Predictions of a model fitted to DFT for possibly hypothetical materials:

Task: estimate the ML-r2SCAN meta-GGA result for TaTiC (F-43m, #216).
Answer: shear modulus 98 GPa

Task: estimate the ML-r2SCAN+rVV10 result for bilayer ThTeSe (remark: this method failed a lab check).
Answer: ideal work of separation 0.30 J m-2

Q: What does ML-r2SCAN meta-GGA give for the crystalline MoWC2/amorphous ZrO2 interface, with 4.5 O/nm² at the interface (remark: a learned potential made the glass; this method failed a lab check)?
A: The EWF is 4.3 eV.

Task: estimate the ML-r2SCAN meta-GGA result for PaP2O6 (Pa-3, #205).
Answer: predicted bandgap energy 1.0 eV